Every entry in this file is a machine-learned estimate of what the listed functional would return, not a calculated or measured result. Some random noise has been added.

For a single Cd atom replacing Te and substitutional As on the Mo site side by side in MoTe2 monolayer, we find the surrogate HSE binding energy (drop in energy from two distant neutral defects to one neutral pair) to be 1.8 eV.
With exchange and correlation described by surrogate r²SCAN+rVV10, the separation energy per unit area (after relaxation, impurity kept on the side that minimizes the energy) for GeO2(100) (rutile type) coated with Au(001), with 1.3e15 atoms/cm² of O at the boundary (remark: this method failed a lab check: a work of adhesion's change between two substrates) is 0.5 J m-2.
The entry for the Nb(110)/wurtzite-structured GaN(10-10) junction incorporating a sheet density of 6.1e14 F atoms per cm² (remark: this method failed its lab check) records the surrogate r²SCAN+rVV10 relaxed adhesion energy (work per area to split the interface, minimized over which surface keeps the impurity) as about 1.5 J m-2.
For reference, the surrogate HSE pair binding energy (neutral charge states, negative if unbound) for substitutional O on the Se site and the P-on-Se substitution on neighbouring sites in WSe2 monolayer is 0.69 eV.
The surrogate HSE data give the binding energy E_b for neutral defects (positive means attraction) for an As-on-Zn substitution complexed with an Ag-on-Zn substitution in wurtzite ZnO (P63mc, no. 186) as about 2.8 eV.
The surrogate HSE prediction for the binding energy (neutral pair from neutral constituents, isolated defects minus complex) of a nearest-neighbor Sr(B)–Au(B) pair in h-boron nitride is 1.78 eV.
Using surrogate r²SCAN+rVV10, we find that the interfacial work of separation (both surfaces relaxed, impurity retained by the one that binds it more strongly) for Au(111) bonded to lithium niobate-structured LiTaO3(10-10) with an amount of S equivalent to 0.85 ML in between (remark: this method failed a lab check: a work of adhesion's change between two substrates) is 0.4 J m-2.
Checked the surrogate r²SCAN relaxed work of separation (impurity left on the energetically preferred surface) for In(101) in contact with La-terminated X1 oxyorthosilicate-structured La2SiO5(010) across an interface containing a sheet density of 8.9e14 Mg atoms per cm² (remark: not checked against measurements) and got 1.22 J m-2.
Estimated dopant segregation energy (positive if the dopant prefers the semiconductor interior to every interface site) for the P-on-Si substitution sitting between the NiAs2 film and the Si(001) surface (remark: an idealized interface) (surrogate r²SCAN): about -0.6 eV.
Note that the surrogate r²SCAN interfacial segregation energy (energy at the preferred interface site, taking the semiconductor interior as zero) for interstitial Pt at the interface of Sr5Ge3 on SiGe(001) (remark: an idealized interface) is -2.19 eV.
